Properties predicted by machine learning for possibly hypothetical materials (not calculations):

When RbCr₅S₈ [C2/m] (at 300 K) is calculated with ML-r2SCAN, the median relaxation time τ of the heat carriers is 6.8 ps. When Au₂CrSiTe₂S₂ [C2] (at 300 K) is calculated with ML-r2SCAN, the median relaxation time τ of the heat carriers is 16.4 ps. When Ti2Ru3Ge2 [R3m] (at 300 K) is calculated with ML-r2SCAN, the median relaxation time τ of the heat carriers is 10.1 ps. We ran ML-r2SCAN on Ba₄TiSn₃IrO₁₅ [R3m] (at 300 K) and found that its median relaxation time τ of the heat carriers is 9.7 ps. When KTbSnS₄ [P2₁] (at 300 K) is calculated with ML-r2SCAN+rVV10, the median relaxation time τ of the heat carriers is 9.3 ps. When La₂NaCrS₅ [Cmc2₁] (at 300 K) is calculated with ML-r2SCAN, the median relaxation time τ of the heat carriers is 7.2 ps. We ran ML-r2SCAN+rVV10 on SnTe2O5 [C2/c] (at 300 K) and found that its median relaxation time τ of the heat carriers is 4.6 ps. We ran ML-r2SCAN on LiCa₂B₁₁H₄F₁₀ [P1̄] (at 300 K) and found that its median relaxation time τ of the heat carriers is 4.5 ps. We ran ML-r2SCAN on Al₆H₈C₁₇N₃₄ [Amm2] (at 300 K) and found that its median relaxation time τ of the heat carriers is 7.8 ps. We ran ML-r2SCAN on CaBF5 [C2/c] (at 300 K) and found that its median relaxation time τ of the heat carriers is 1.01 ps. We ran ML-r2SCAN+rVV10 on Zn₂As₂S₆ [C2/m] (at 300 K) and found that its median relaxation time τ of the heat carriers is 8.6 ps. We ran ML-r2SCAN on LaScZn₃GaN₅ [P1] (at 300 K) and found that its median relaxation time τ of the heat carriers is 12.8 ps. We ran ML-r2SCAN+U on CoVSbO₆ [P4₂nm] (at 300 K) and found that its median relaxation time τ of the heat carriers is 11.7 ps. We ran ML-r2SCAN+rVV10 on BaCaZnSb2 [Cmc21] (at 300 K) and found that its median relaxation time τ of the heat carriers is 10.4 ps. When La₂AuBSe₅ [Pnma] (at 300 K) is calculated with ML-r2SCAN, the median relaxation time τ of the heat carriers is 6.4 ps. When SnAs₂Se₃S₃ [R3] (at 300 K) is calculated with ML-r2SCAN+rVV10, the median relaxation time τ of the heat carriers is 19.8 ps.